At the ML-r2SCAN level, the (001) surface of Y3Ir2Si4 [C2/m] shows a WF of 3.49 eV.

At the ML-HSE06 level, the (11-1) facet of BeMoO4 (beryllium molybdate) [P2/c] (from the bulk band edges) shows a valence band maximum below the vacuum level of 9.07 eV.

According to ML-r2SCAN, (Y,C)O_x-inserted amorphous SiO2/HfO2 (inserted cations: 75% Y, 25% C) (remark: a learned potential made the glass; this method failed a lab check; the HfO2 is largely crystalline) has a ΔV_th of -0.385 V.

According to ML-r2SCAN, carbon in nickel at 500 K has an intergranular segregation free energy of -0.82 eV.